# Neural-network predictions for materials that may not exist

formula & space group & functional & remark & result \\
\hline
Mn3P2Y & C2/m, monoclinic & ML-r²SCAN & - & predicted band gap 0.00 eV \\
junction between KTaO$_{3}$ and LaInO$_{3}$ on SrTiO$_{3}$(001) & - & an ML model of a dielectric-dependent hybrid with spin–orbit coupling & this method failed a lab check & hole barrier from the first layer into the second -0.41 eV \\
CrNb$_{2}$Te$_{4}$ & #12 & ML-r²SCAN & - & energy of formation -0.51 eV per atom \\
W (110)/single-layer Bi$_{2}$Te$_{3}$ contact & - & ML-r²SCAN+rVV10 & - & unrelaxed work of separation 3.25 J/m² \\